compound	method	remark	result
Fm-3m SrO(100) on F-43m SiC(111)B	ML-r2SCAN+rVV10 with HSE06 band edges	-	valence offset (film less substrate) -2.04 eV
monolayer WSSe (Se side down) on Mg(0001)	ML-r2SCAN+rVV10 with HSE06 band edges	this method failed a lab check	electron barrier 0.66 eV